Machine-learning estimates, not calculations

When Au(001) on top of cubic perovskite-structured SrMoO3(110) is calculated with surrogate r²SCAN+rVV10 (remark: this method has passed no lab check, and failed one on pairs that react), the work of separation is 1.42 J/m².
When Pr2O2Te(103)/SrP(10-10) is calculated with surrogate r²SCAN+rVV10, the work of separation is 1 J/m².
When Fd-3m LaRh2(110) on Pm-3m NbIr3(100) is calculated with surrogate r²SCAN+rVV10, the work of separation is 4.38 J/m².
We ran surrogate r²SCAN+rVV10 on Imm2 SrSi6N8(010) on P2/c InNbO4(010) and found that its work of separation is 1.57 J/m².
When LaRu2(100)/ZnGa2S4(100) is calculated with surrogate r²SCAN+rVV10 (remark: this method failed a lab check: work of separation), the work of separation is 2.28 J/m².
We ran surrogate r²SCAN+rVV10 on Rh(111) on top of ruthenium diboride-structured OsB2(210) (remark: this method has passed no lab check, and failed one on pairs that react) and found that its work of separation is 4.15 J/m².
We ran surrogate r²SCAN+rVV10 on hexagonal NbN(10-10)/CoB(110) and found that its work of separation is 2.92 J/m².
We ran surrogate r²SCAN+rVV10 on Ba(110) on Al-ended LiAlO2(101) (γ-LiAlO2 structure) (remark: this method failed a lab check: a work of adhesion's change between two substrates) and found that its work of separation is 1.63 J/m².
When Pm-3m Ni3Ge(110) on Pm-3m CoAl(110) is calculated with surrogate r²SCAN+rVV10, the work of separation is 4.33 J/m².
When Pb(001) on CoSi(001) (FeSi structure) is calculated with surrogate r²SCAN+rVV10 (remark: this method has passed no lab check, and failed one on pairs that react), the work of separation is 1.54 J/m².
We ran surrogate r²SCAN+rVV10 on P63/mmc Tm(0001) on P63/mmc Ti2GaN(0001) and found that its work of separation is 3.47 J/m².
We ran surrogate r²SCAN+rVV10 on Na2PtO2(010)/AuBr(001) and found that its work of separation is 0.54 J/m².
When Th(100)/ThGe(100) is calculated with surrogate r²SCAN+rVV10, the work of separation is 2.25 J/m².
When Nb(110)/Ti3Al(20-21) is calculated with surrogate r²SCAN+rVV10, the work of separation is 4 J/m².
When V2AlC(0001)/MoP2(111) is calculated with surrogate r²SCAN+rVV10, the work of separation is 4.56 J/m².
We ran surrogate r²SCAN+rVV10 on Mo2N(101)/WC(10-10) and found that its work of separation is 5.44 J/m².
When P6/mmm CoSn(10-10) on P63/mmc Tc(10-10) is calculated with surrogate r²SCAN+rVV10, the work of separation is 4.26 J/m².
We ran surrogate r²SCAN+rVV10 on PdGa(100)/TaAs(001) and found that its work of separation is 3.91 J/m².
When P43212 Y2Ge2O7(001) on P2/c ZnWO4(010) is calculated with surrogate r²SCAN+rVV10, the work of separation is 1.2 J/m².
When P63mc GaN(10-10) on Imma Zn2SnO4(101) [spinel (111)] is calculated with surrogate r²SCAN+rVV10, the work of separation is 2.17 J/m².
When cubic TaN(100)/PdSb2(110) is calculated with surrogate r²SCAN+rVV10, the work of separation is 1.79 J/m².
When FeNi(100)/Sr2Sn(100) is calculated with surrogate r²SCAN+rVV10 (remark: this method failed a lab check: work of separation), the work of separation is 1.91 J/m².
We ran surrogate r²SCAN+rVV10 on RhSi(110)/FeCo(110) and found that its work of separation is 3.85 J/m².
When SrS(100)/CaSe(100) is calculated with surrogate r²SCAN+rVV10, the work of separation is 1.09 J/m².